At the ML-r2SCAN with HSE06's shift level, amorphous Si-Al-B-O-N (cation ratio Si:Al:B = 60:34:6, N/(N+O) = 0.45) (remark: a learned potential made the glass; this method failed a lab check) shows a predicted Tauc gap of 5.2 eV.

At the ML-HSE06 level, a titanium atom occupying an aluminum lattice site (Ti_Al) in pyrope (Mg3Al2Si3O12) (remark: further charges may be stable) shows a (0/-) defect level above the top of the valence band of 6.3 eV.